# Learned estimates of DFT results

ML-DFT (r2SCAN) run on Zr3AlBiRh [Pmn21] finished: estimated energy gap = 0.0 eV
ML-r2SCAN+rVV10 run on lithium sodium neptunium sulfide Li3NaNp3S8 [R-3m, rhombohedral] finished: estimated energy gap = 1.0 eV